Estimates, from a fitted model

The ML-estimated elastic constant C11 of CrCoCu (room temperature) is 199 GPa.